ML-HSE predicts that KHg₂(WO₃)Cl₃ [Cmc2₁] has a high-frequency relative permittivity of 3.5. ML-r2SCAN+rVV10 gives glassy tin gallium zinc oxide (Ga/(Sn+Ga+Zn) = 0.35, Zn/(Sn+Ga+Zn) = 0.04) (remark: a learned potential made the glass) a modulus of elasticity of 130 GPa.